Estimates from a network trained on simulations for materials that may not exist (not simulated directly):

Ti2BN (#11) by ML-DFT (r2SCAN) → plasma frequency ωp 3.32 eV
Na16TmTc4Pt3 (Imm2) by ML-DFT (r2SCAN) → plasma frequency ωp 2.49 eV
Cu5P4 (#5) by ML-DFT (r2SCAN) → plasma frequency ωp 3.67 eV
NiCoRhGa (#216) by ML-DFT (r2SCAN) → plasma frequency ωp 5.28 eV
Ta3Nb2Sn2 (#2) by ML-DFT (r2SCAN) → plasma frequency ωp 2.98 eV
MgZn3Ga2 (Immm) by ML-DFT (r2SCAN) → plasma frequency ωp 6.68 eV
Ca8In2Au3 (#65) by ML-DFT (r2SCAN) → plasma frequency ωp 2.51 eV
Mg3Al6NiGe3Sb7 (#156) by ML-r2SCAN+rVV10 → plasma frequency ωp 2.05 eV
Mn5Si3Ni5W (#129) by ML-DFT (r2SCAN) → plasma frequency ωp 2.28 eV
MnPd3 (#65) by ML-DFT (r2SCAN) → plasma frequency ωp 5.00 eV
Sr2Pd3Ga2 (C2/m) by ML-r2SCAN, from the Fermi surface → ⟨ωp⟩ 3.92 eV
Ge2SiW (Fm-3m) by ML-DFT (r2SCAN) → plasma frequency ωp 5.48 eV
Y8In2Co3Ag2SnPt (#99) by ML-DFT (r2SCAN) → plasma frequency ωp 2.83 eV
La6Ga4Hf (#81) by ML-DFT (r2SCAN) → plasma frequency ωp 1.55 eV
Y2Ni5Ga4 (#69) by ML-DFT (r2SCAN) → plasma frequency ωp 3.47 eV
Ca3Hf3Al2Ru16 (Cmce) by ML-DFT (r2SCAN) → plasma frequency ωp 2.68 eV
FeNi8Pd3Pt10 (P1) by ML-DFT (r2SCAN) → plasma frequency ωp 4.57 eV
MgNi15Ge4 (#123) by ML-DFT (r2SCAN) → Drude plasma frequency calculated with r2SCAN 1.95 eV
La2MnFe2 (C2/m) by ML-r2SCAN, from the Fermi surface → ⟨ωp⟩ 1.76 eV
GeV2S5 (#139) by ML-r2SCAN+rVV10 → plasma frequency ωp 1.54 eV
HfRuIrGe (#47) by ML-DFT (r2SCAN) → plasma frequency ωp 4.62 eV
V4Si2S (#166) by ML-DFT (r2SCAN) → plasma frequency ωp 3.00 eV
Y6AuAl3 (#11) by ML-DFT (r2SCAN) → plasma frequency ωp 1.62 eV
Mg3NbRh4 (#139) by ML-DFT (r2SCAN) → plasma frequency ωp 3.85 eV